# Approximate values from a learned model for real and hypothetical materials (not calculations)

compound; theory; density [g/cm³]
Mg0.62Al0.32Si0.06O1.22 glass; an ML model of a learned potential; 2.88
Ta0.6Si0.4O2.3 glass; an ML model of a learned potential; 4.92
aluminum tantalum scandium oxynitride glass (Ta/(Al+Ta+Sc) = 0.15, Sc/(Al+Ta+Sc) = 0.1, N/(N+O) = 0.14); an ML model of a learned potential; 4.16
silicon scandium oxynitride glass (Sc/(Si+Sc) = 0.25, N/(N+O) = 0.11); an ML model of a learned potential; 2.62
Si0.75Ta0.2Ti0.05O2.1 glass; an ML model of a learned potential; 3.19
amorphous As49La28Al16Sr7 oxide; an ML model of a learned potential; 4.50
amorphous Ge79Sr21 oxynitride with 13% N; an ML model of a learned potential; 3.89
Al0.62Si0.27Sr0.06Sc0.05O1.605 glass; an ML model of a learned potential; 2.85
amorphous S19As3Se78; an ML model of a learned potential; 3.70
Ga0.14Ge0.42Sb0.05S0.39 glass; an ML model of a learned potential; 4.04
amorphous Sb75La10Al8Mg7 oxide; an ML model of a learned potential; 4.56
tantalum strontium silicon aluminum oxynitride glass (Sr/(Ta+Sr+Si+Al) = 0.31, Si/(Ta+Sr+Si+Al) = 0.16, Al/(Ta+Sr+Si+Al) = 0.05, N/(N+O) = 0.23); an ML model of a learned potential; 5.83